Machine-learning estimates, not calculations

estimated r2SCAN+rVV10 gives P42/mnm RuO2(101) on Im-3m Na(110) a separation work of 1.96 J/m^2.
estimated r2SCAN+rVV10 gives the cubic Co2MnGa(110)/trigonal TiTe2(0001) interface a separation work of 1.24 J/m^2.